Machine-learning estimates for real and hypothetical materials (not first-principles results).

| Crystal | Symmetry | System | Theory | Remark | Result |
|---|---|---|---|---|---|
| K0.5Ag0.5NbO3/Ba0.5Pb0.5HfO3 heterostructure grown on SrTiO3(001) | - | - | an ML model of a dielectric-dependent hybrid with spin–orbit coupling | this method failed a lab check | conduction band discontinuity ΔEc (positive if higher in Ba0.5Pb0.5HfO3) 1.44 eV |
| amorphous La38Ti23Sc23Zr16 oxide | - | - | ML-r²SCAN | a learned potential made the glass | dielectric constant κ (static) 23.8 |
| tetragonal barium uranate (BaUO4) | I41/a, tetragonal | neutral U vacancy defect, U-rich limit | ML-r²SCAN | - | E_f 15.24 eV |
| hexagonal YLa3(20-21) surface | P63/mmc, hexagonal | - | ML-r²SCAN+rVV10 | - | work function 3.11 eV |